Surrogate-model predictions for known or invented materials.

| Crystal | Space group | Theory | Predicted band gap E$_g$ [eV] |
|---|---|---|---|
| TaPdMnGe | P3m1 | ML-hybrid DFT (HSE06) | 0.00 |
| SrAgPO$_4$ | P2$_1$/c | ML-hybrid DFT (HSE06) | 3.88 |
| Sr$_3$BAs$_3$ | P6$_3$/m | ML-hybrid DFT (HSE06) | 1.55 |
| LuPaS$_4$ | R-3m | ML-hybrid DFT (HSE06) | 2.15 |
| Ruddlesden–Popper K$_2$SrTa$_2$O$_7$ | - | ML-hybrid DFT (HSE06) | 3.58 |
| Mg2Al6Ge2Te3Se4 | Pc | ML-DD-RSH-CAM with spin-orbit coupling | 2.37 |
| BeGeSb$_2$ | I-42d | ML-HSEsol | 0.49 |
| BaMn(SO$_4$)$_2$ | C2/m | ML-hybrid DFT (HSE06) | 6.12 |
| Na$_3$Ag$_3$BrF$_7$ | R3 | ML-hybrid DFT (HSE06) | 0.15 |
| C$_7$H$_6$N$_6$O$_6$ | P-1 | ML-hybrid DFT (HSE06) | 3.19 |
| RbKPdSe$_2$ | Imm2 | ML-hybrid DFT (HSE06) | 1.75 |
| Cs$_5$CuP$_2$ | P6$_3$/mmc | ML-hybrid DFT (HSE06) | 0.82 |